Rough figures, taken from calculations and perturbed at random

theta-Al2O3, vacancy–vacancy complex (V_O–V_O) by approximate HSE06 -> E_bind ((V_O-V_O)^2+ from V_O^0 + V_O^2+, positive = bound) 0.04 eV
HfO2 (#29), strontium–vacancy complex (Sr_Hf–V_O) by approximate HSE06 -> E_bind (n-type limit, E_F = E_c, positive = bound) 0.26 eV